# A fitted model's guesses for known or invented materials

| Compound | Symmetry | Method | Result |
|---|---|---|---|
| Au2RhNi | P4/mmm | ML-DFT (r2SCAN) | colour CIELAB (L*) 85 |
| La2Tl2Si2O | #139 | ML-DFT (r2SCAN) | density 7.5 g/cm³ |
| LiMnBrCl6 | #5 | ML-r2SCAN+U+rVV10 | distance to the next conduction band of its spin 0.1 eV |
| TaZn3As2 | #26 | ML-DFT (r2SCAN) | interband ε2 (1 eV) 17 |
| InC2 | #2 | ML-DFT (r2SCAN) | elastic constant (C11) 201 GPa |
| Sr2AlSe2I3O15 | P21/m | ML-DFT (r2SCAN) | transverse sound speed 2.4 km/s |
| C12H12F6P4Hg | #2 | ML-r2SCAN+rVV10 | bulk over shear modulus 2.4 |
| YAu2In2 | #59 | ML-DFT (r2SCAN) | interband ε2 (5 eV) 5.4 |
| SrAgYSe3 | #11 | ML-r2SCAN+rVV10 | vibrational free energy (200 K) -9 meV/atom |
| RaYLiS3 | C2/m | ML-r2SCAN + spin-orbit coupling | conduction spin splitting coefficient α 0.000 eV Å |
| CH4N5Br | #9 | ML-r2SCAN+rVV10 shifted to the HSE06 gap | birefringence at 589 nm 0.3 |
| Bi5InTe4 | #12 | ML-r2SCAN+rVV10 | volume 34 Å³/atom |